# ML estimates for materials that may not exist (not calculations)

With ML-r2SCAN with HSE06 band edges, we obtain for boron on the silicon site (B_Si) in K₂Ca₆Si₄O₁₅ in P2/c, no. 13 (remark: further charges may be stable) an acceptor ionization energy (0/1-) of 1.58 eV.
With ML-r2SCAN with HSE06 band edges, we obtain for nitrogen on the sulfur site (N_S) in Ba₂Bi₂O₂S₃ in C2/m, no. 12 (remark: further charges may be stable) an acceptor ionization energy (0/1-) of 0.62 eV.
Calculations on aluminum on the silicon site (Al_Si) in Ca₄Si₂O₇F₂ in P2₁/c, no. 14 with ML-DD-RSH-CAM (remark: further charges may be stable) yield an acceptor ionization energy (0/1-) of 2.97 eV.
With ML-HSE06, we obtain for carbon on the phosphorus site (C_P) in NaZnP in P4/nmm, no. 129 (remark: further charges may be stable) an acceptor ionization energy (0/1-) of 0.29 eV.